Q: What does ML-r2SCAN+rVV10 give for La(111) on top of NiSi2(110) (remark: this method failed a lab check)?
A: The work of separation is 3.05 J/m².